Machine-learning estimates, not calculations

Compound  Symmetry  Case  Theory  Remark  Result
wurtzite GaN  P63mc  Sn_Ga-Si_N  ML-estimated HSE06  shallow levels aren't counted  (4+/2+) transition level above the valence band 0.01 eV
θ-Al2O3  -  Fe_i-Be_Al  ML-predicted HSE06  -  E_bind (> 0 is attractive) for neutral pair from neutral constituents 4.5 eV
m-HfO2  -  Mo_Hf-Al_Hf  estimated HSE06  shallow levels aren't counted  (1+/0) donor level above the valence band 2.93 eV